Predictions of a model fitted to DFT (not simulated directly):

At the ML-r2SCAN with HSE06 band edges level, a polonium-on-barium antisite (Po_{Ba}) in Ba2PoTiTe6 [P4mm] (growth conditions giving the lowest defect formation energy) (remark: further charges may be stable) shows a formation energy with the Fermi level at midgap of 0.71 eV.
At the ML-DD-r2SCANH with spin-orbit coupling level, LaBiO2Br2 [P4mm] shows an estimated bandgap energy of 3.40 eV.
According to ML-r²SCAN, Na21Li3CdCu7Br32 [Cmcm] has a formation energy of -1.42 eV per atom.
According to ML-HSE, gadolinium on the zinc site (Gd_{Zn}) in Rb3ZnH5 [I4/mcm] (remark: further charges may be stable; 4f levels left out) has a charge-state transition level (+1/0) referenced to the VBM of 2.21 eV.
At the ML model of the study of adsorption in HSE06+D4 (starting from r2SCAN's structures) level, a (01-12)-oriented surface of ZrTi2C3 [P-3m1] shows a ΔE_N* (HSE06+D4) of -0.47 eV.
At the ML-r2SCAN+rVV10 with HSE06 band edges level, cubic Ge(110) grown on cubic PbS(110) shows a valence band offset (Ge relative to PbS) of 0.71 eV.
According to ML-r²SCAN, La3ZnGaRu [P4/nmm] has an electron-phonon resistivity at 300 K of 87 μΩ·cm.
According to ML-r²SCAN, WRh3 on top of Si(110) has an interfacial energy σ of -0.82 J m⁻².
According to ML-r2SCAN+rVV10, a (111)-oriented surface of Cs2NaGaF6 [Fm-3m] has a surface energy σ of 0.52 J m⁻².
According to ML-r2SCAN and r2SCAN+rVV10, Ge2SiP4 [C2] has a static dielectric constant ε_0 of 13.3.
At the ML-HSE level, the (10-14) surface of YGaN2 [R-3m] (from the bulk band edges) shows an ionization energy of 4.16 eV.
At the ML-r2SCAN+rVV10 with HSE06 band edges level, trigonal BaMg2As2(10-11) with a cubic ScAl3(100) overlayer (remark: this method failed a lab check) shows an electron barrier height of 0.37 eV.